Surrogate-model predictions for materials that may not exist (not first-principles results):

Calculations on AgTa3O8 (P21/c) with ML-r²SCAN yield a predicted band gap of 2.7 eV.